Approximate values: calculated results with some random noise added.

In the case of the nitrogen–vacancy complex (NO–VSc) in C-type scandium oxide, the transition level above valence band (+2/+1) from approximate DFT (r2SCAN) is about 1.6 eV.
System: the nitrogen–titanium complex (NO–TiMg) in B1 magnesium oxide; functional: approximate PBE0; transition level above valence band (+2/+1): 0.85 eV.
Approximate hybrid DFT (HSE06) predicts the transition level above valence band (0/-2) for the phosphorus–yttrium complex (PGe–YGe) in alpha-quartz germanium dioxide (remark: the host may rearrange around P_Ge–Y_Ge(-2); at or just beyond a band edge in HSE06) to be 5.53 eV.
The approximate PBE0 value of the transition level above valence band (+3/+1) for the vacancy–hydrogen complex (Va<sub>O</sub>–H<sub>i</sub>) in rutile tin dioxide (remark: the atom fills the vacancy) is 2.4 eV.
As for the beryllium–lithium complex (BeAl–LiAl) in wurtzite aluminum nitride, the transition level above valence band (-1/-2) with approximate PBE0 comes out at 2.7 eV.
This section concerns S on N's site next to a vacancy of N in wurtzite AlN (P63mc), whose transition level above valence band (0/-1) in approximate PBE0 is about 5.39 eV.
Within the approximate hybrid DFT (HSE06) approximation, the transition level above valence band (-1/-2) for the barium–tungsten complex (BaHf–WHf) in monoclinic hafnium oxide (P2<sub>1</sub>/c) takes the value about 3.9 eV.
Within approximate DFT (r2SCAN), the transition level above valence band (0/-1) for Mo on W's site next to interstitial H in 2H-WS2 (P63/mmc) comes to about 0.38 eV.
The table lists the approximate hybrid DFT (HSE06) transition level above valence band (+2/0) for Zr on Sc's site next to Zr on Sc's site in cubic Sc2O3 (Ia-3) as 4.55 eV.
If you need the transition level above valence band (0/-1) for interstitial F in monoclinic ZrO2 (P21/c) (remark: the host may rearrange around F_i(0); F_i can rearrange into a lower defect), approximate hybrid DFT (HSE06) gives about 1.43 eV.
Approximate hybrid DFT (HSE06) | the fluorine–lanthanum complex (FO–LaHf) in ferroelectric orthorhombic hafnium oxide | transition level above valence band (0/-2) | about 5.46 eV
Note that the approximate PBE0 transition level above valence band (+2/+1) for the hafnium–zirconium complex (HfAl–ZrAl) in α-alumina is about 5.89 eV.
System: the nitrogen–phosphorus complex (NO–PSi) in zircon (ZrSiO<sub>4</sub>); functional: approximate DFT (r2SCAN); transition level above valence band (0/-2): 5.14 eV.
With exchange and correlation described by approximate DFT (r2SCAN), the transition level above valence band (0/-2) for the boron–copper complex (B<sub>Si</sub>–Cu<sub>i</sub>) in low quartz (silica) (remark: the host may rearrange around B_Si–Cu_i(-2)) is 5.13 eV.
With exchange and correlation described by approximate DFT (r2SCAN), the transition level above valence band (0/-1) for Cl on Se's site next to a vacancy of Se in 2H-WSe2 (P63/mmc) is 0.79 eV.
The approximate DFT (r2SCAN) prediction for the transition level above valence band (0/-2) of the arsenic–fluorine complex (As<sub>Si</sub>–F<sub>i</sub>) in alpha-quartz silica (P3<sub>2</sub>21) (remark: the host may rearrange around As_Si–F_i(-2)) is 4.93 eV.
For reference, the approximate hybrid DFT (HSE06) transition level above valence band (+5/+3) for Ge on Ga's site next to N on O's site in beta-Ga2O3 (C2/m) (remark: Ge_Ga–N_O(+5) is lower with its parts further apart; Ge_Ga–N_O(+5) may not be converged; the host may rearrange around Ge_Ga–N_O(+3)) is about 0.7 eV.
Approximate DFT (r2SCAN) | the barium–hydrogen complex (Ba<sub>Hf</sub>–H<sub>i</sub>) in monoclinic hafnium oxide (P2<sub>1</sub>/c) | transition level above valence band (-1/-3) | 3.0 eV
